Machine-learning estimates, not calculations

anatase TiO2 in I41/amd, P on Ti's site next to interstitial Ni by ML-HSE06 => Eb for P_Ti (q = -1) + Ni_i (q = 0) → (P_Ti–Ni_i) (q = -1) (energy cost of separating the pair) 0.77 eV
ordered zinc blende Si0.5Ge0.5 in F-43m, cubic, interstitial sulfur diffusion, 2- charge state by estimated r2SCAN => migration barrier 1.24 eV
rhombohedral perovskite LaAlO3, molybdenum-beryllium pair (Mo_La–Be_La) by ML-predicted HSE06 => Eb for neutral pair from neutral constituents (energy cost of separating the pair) 3.3 eV
monoclinic ZrO2 in P21/c, Cu on Zr's site next to Sc on Zr's site by ML-HSE06 (remark: shallow levels aren't counted) => (4−/3−) defect level above the top of the valence band 3.26 eV
4H-SiC, chromium-indium pair (Cr_i–In_C) by surrogate HSE06 => Eb for In_C (q = -1) + Cr_i (q = +1) → (In_C–Cr_i) (q = 0) (energy cost of separating the pair) 1.13 eV
diamond-cubic Ge in Fd-3m, S on Ge's site next to interstitial O by estimated HSE06 => Eb for S_Ge (q = +2) + O_i (q = 0) → (S_Ge–O_i) (q = +2) (energy cost of separating the pair) 0.46 eV
cuprite Cu2O in Pn-3m, cubic, interstitial gallium diffusion, 1+ charge state by ML-predicted HSE06 => migration barrier 0.56 eV
α-SnO in P4/nmm, interstitial H next to interstitial Li by ML-estimated HSE06 => Eb for EF = Ev + Eg/2 (energy cost of separating the pair) -0.03 eV
GaSb, gallium-vacancy-assisted migration of gallium-site sodium, 1+ charge state by surrogate r2SCAN => migration barrier 1.6 eV
monoclinic HfO2, copper-carbon pair (Cu_i–C_Hf) by estimated HSE06 (remark: shallow levels aren't counted) => (3+/4+) defect level above the top of the valence band 0.1 eV
α-quartz SiO2 in P3221, trigonal, interstitial iodine diffusion, 1+ charge state by ML-predicted r2SCAN => migration barrier 0.62 eV
GaAs, tungsten-silicon pair (W_Ga–Si_Ga) by ML-HSE06 => Eb for Si_Ga (q = +1) + W_Ga (q = 0) → (Si_Ga–W_Ga) (q = +1) (energy cost of separating the pair) 0.07 eV
hafnon (HfSiO4), germanium-carbon pair (Ge_Si–C_O) by ML-predicted HSE06 (remark: shallow levels aren't counted) => (−/0) defect level below the bottom of the conduction band 3.76 eV
InGaZnO4 in P2/m, monoclinic, potassium-beryllium pair (K_In–Be_Ga), chemically ordered alloy by ML-HSE06 (remark: shallow levels aren't counted) => (+/2+) defect level above the top of the valence band 0.02 eV
Y3Al5O12 in Ia-3d, Ca migration by the interstitial mechanism, garnet, charge +2 by ML-estimated HSE06 => migration barrier 0.86 eV
GaN, nitrogen-vacancy-assisted migration of nitrogen-site fluorine, 1+ charge state by ML-HSE06 => migration barrier 3.92 eV